Estimated by a model fitted to DFT

- θ-Al2O3 (space group C2/m), Mo on Al's site next to interstitial Ni: surrogate HSE06 pair binding energy (energy released on pairing) for neutral pair from neutral constituents 0.79 eV
- alpha-quartz silica (space group P3₂21), substitutional C impurity at the O site adjacent to a substitutional As impurity at the O site (C_O–As_O): surrogate HSE06 pair binding energy (energy released on pairing) for Fermi energy at mid-gap 2.96 eV